Calculated results with some random noise added

Within approximate HSE06, the Ga_Mg-Sc_Mg pair in MgO (space group Fm-3m) is found to have a Fermi-level-dependent binding energy at mid-gap of -0.68 eV.
Within approximate HSE06, Sn on Hf's site next to interstitial Cu in monoclinic HfO2 is found to have a binding energy (positive if they attract) (Sn_Hf(0) + Cu_i(+2) → Sn_Hf–Cu_i(+2)) of 0.06 eV.
Li substituting for Al paired with a V_N vacancy in wurtzite AlN (space group P63mc) was studied in approximate HSE06, where its association energy for Li_Al(0) + v_N(+1) → Li_Al–v_N(+1) equals 3.35 eV.
The nearest-neighbour pair of the C_N substitutional defect and C on the N sublattice in β-Si3N4 (space group P63/m) was studied in approximate HSE06, where its pair binding energy for a Fermi level at the conduction band's bottom equals -0.45 eV.
A complex of P substituting for Si and Cl substituting for C at nearest-neighbour separation in 4H-SiC (space group P63mc) was studied in approximate HSE06, where its stabilization energy of the pair in Cl_C(+2) + P_Si(+1) → Cl_C–P_Si(+3) equals -0.32 eV.
Within approximate HSE06, a Sc_Ga substitution beside B at a Ga site in wurtzite GaN (space group P63mc) is found to have a stabilization energy of the pair in B_Ga(+1) + Sc_Ga(0) → B_Ga–Sc_Ga(+1) of -0.24 eV.
C on O's site next to Si on Zr's site in monoclinic ZrO2 was studied in approximate HSE06 (remark: the host may rearrange around C_O–Si_Zr(+6); C_O–Si_Zr(+6) may not be converged; C_O(+6) may not be converged), where its fixed-charge binding energy for C_O(+6) + Si_Zr(0) → C_O–Si_Zr(+6) equals 1.92 eV.
Within approximate HSE06, an As_Ge substitution next to In replacing a Ge atom in α-Ge is found to have a binding energy for E_F pinned at mid-gap of 0.67 eV.
A complex of a vacancy on the Si site and an O interstitial in diamond cubic Si (space group Fd-3m) was studied in approximate HSE06, where its pair binding energy (v_Si(0) + O_i(0) → v_Si–O_i(0)) equals 2.02 eV.
The nearest-neighbour pair of Sn occupying one In site and interstitial F in bixbyite In2O3 (space group Ia-3) was studied in approximate HSE06 (remark: Sn_In–F_i(+1) is lower with its parts further apart; F_i(+1) can rearrange into a lower defect; F_i can rearrange into a lower defect), where its binding energy (positive if they attract) (Fermi level at the host's own trapped hole's level) equals -0.24 eV.
A nearest-neighbor pair of a F interstitial and a La atom occupying a Ca site in fluorite CaF2 was studied in approximate HSE06, where its charge-conserving binding energy for La_Ca(+1) + F_i(-1) → La_Ca–F_i(0) equals 0.79 eV.
Within approximate HSE06, C occupying one As site adjacent to the C_As substitutional defect in zinc-blende AlAs is found to have a binding energy for E_F pinned at the valence band's top of -0.6 eV.
Within approximate HSE06, the V_Sb defect immediately neighbouring substitutional Si on the Sb site in zinc-blende GaSb (remark: Si_Sb–v_Sb(-2) can rearrange into a lower defect; the host may rearrange around Si_Sb–v_Sb(-2); Si_Sb–v_Sb can rearrange into a lower defect; v_Sb(-1) can rearrange into a lower defect; v_Sb can rearrange into a lower defect) is found to have a binding energy when E_F lies at the conduction band's bottom of -0.38 eV.
Within approximate HSE06, the nearest-neighbour pair of substitutional Mg on the Zn site and a vacancy left by a missing Zn atom in wurtzite ZnO is found to have a E_B (neutral) of -0.55 eV.
Within approximate HSE06, Be at a site normally held by Ga next to a vacancy left by a missing Ga atom in β-Ga2O3 (remark: Be_Ga–v_Ga(+1) can rearrange into a lower defect; a lower state of Be_Ga–v_Ga(+1) may be missing; Be_Ga–v_Ga can rearrange into a lower defect; v_Ga(+1) can rearrange into a lower defect; the host may rearrange around v_Ga(+1); v_Ga can rearrange into a lower defect) is found to have a binding energy (positive if they attract) (Be_Ga(0) + v_Ga(+1) → Be_Ga–v_Ga(+1)) of 1.22 eV.
Within approximate HSE06, a C_O substitution next to magnesium on the silicon site in α-quartz SiO2 (remark: C_O–Mg_Si(+2) has rearranged away from the named sites; C_O–Mg_Si(+2) may not be converged; the host may rearrange around Mg_Si(0)) is found to have a binding energy (positive if they attract) (C_O(+2) + Mg_Si(0) → C_O–Mg_Si(+2)) of 8.63 eV.